Rough figures, taken from calculations and perturbed at random

[approximate HSE06] hexagonal La2O3 (P-3m1), 1NN complex of Zr substituting for La with an empty La lattice site (remark: the host may rearrange around Zr_La–v_La(0)): 0/-2 level relative to the VBM = 1.53 eV
[approximate HSE06] monoclinic HfO2 (P21/c), nearest-neighbor pair of Si in place of one Hf atom and a Ca atom occupying a Hf site (remark: some electrons of Ca_Hf–Si_Hf(-3) may be the host's own): -2/-3 level relative to the VBM = 5.21 eV
[approximate HSE06] cubic Sc2O3 (Ia-3), one Mg atom in place of a host Sc atom adjacent to a vacancy on the Sc sublattice: thermodynamic 0/-1 level above the valence band = 1.23 eV
[approximate HSE06] cubic BN, Mg in place of one B atom: thermodynamic 0/-1 level above the valence band = 0.5 eV
[approximate HSE06] silicon, extra, interstitial H atom: +1/-1 level, VBM-referenced = 0.8 eV
[approximate HSE06] wurtzite AlN (P63mc), complex of the N monovacancy and a single Li atom replacing Al at nearest-neighbour separation: transition level above valence band (-1/-2) = 5.4 eV
[approximate HSE06] rhombohedral LaAlO3 (R-3c), Hf on the Al sublattice and Mg at a site normally held by Al side by side: transition level above valence band (+2/+1) = -0.01 eV
[approximate HSE06] 4H-SiC, complex of substitutional Be on the Si sublattice and N substituting for C: 0/-1 level, VBM-referenced = 0.65 eV
[approximate HSE06] α-quartz SiO2, substitutional Ge on the Si site directly beside substitutional C on the Si site: position of the +1/0 level above the VBM = 0.61 eV
[approximate HSE06] wurtzite GaN (P63mc), Li on the Ga sublattice and Li occupying one Ga site side by side (remark: the host may rearrange around Li_Ga–Li_Ga(-1)): -1/-3 thermodynamic level (from VBM) = 1.72 eV
[approximate HSE06] bulk 2H-MoS2, nearest-neighbour pair of substitutional F on the S site and Cl substituting for S: transition level above valence band (+1/0) = 0.77 eV
[approximate HSE06] zinc-blende GaAs (F-43m), O atom occupying an As site paired with a Si_As substitution (remark: the host may rearrange around O_As–Si_As(-2)): location of ε(0/-2) above the valence band edge = 1.04 eV